Estimates, from a fitted model

# ML-estimated bulk modulus K [GPa]; ML-estimated melting temperature [K]; ML-estimated highest zone-center phonon frequency [cm-1]; ML-estimated thermal conductivity [W/(m K)]; ML-estimated enthalpy of formation from the elements [eV atom⁻¹]
Ni0.69Au0.31 (Fm-3m) | 179 1400 256 65 0.01
K11Al3H20 (potassium aluminum hydride) | 20.8 810 1388 2.33 -0.32
Ta0.3W0.7B (tantalum tungsten boride) | 342 3000 668 40.6 -0.54
EuO4Te | 107 1500 746 3.24 -2.29
YbCo4As2 | 140 1400 312 3.08 -0.53
Ca0.1Yb0.9 intermetallic | 17.4 1000 137 1.19 -0.07
AlZnO2 (aluminum zinc oxide) | 160 1800 737 12.0 -2.61
Sb3Pd | 83 870 184 12.1 -0.28
Cr2Ga2C (chromium gallium carbide) | 135 1400 602 7.8 -0.17
PrAgS2 | 65 1500 277 1.02 -1.55
B1.2P0.8Os | 280 1800 765 26.2 -0.32
HLaS | 76 1900 816 3.14 -1.78
BaGeO9P2Sr | 79 1500 1135 1.96 -2.88
AgSi2 | 87 1000 445 10.7 0.09
Cu2NiO2P2Sr2 | 83 1500 522 7.0 -1.43
Ba5Be2SSe7Zn | 45.6 1500 513 0.87 -1.81
SbCl | 17.2 500 233 1.24 -0.55
AlFe3Os intermetallic | 198 1700 351 12.4 -0.16
LaPd4P12 (lanthanum palladium phosphide) | 123 1300 464 4.94 -0.54
Rb0.98K0.02 intermetallic | 2.48 310 128 48.6 -0.01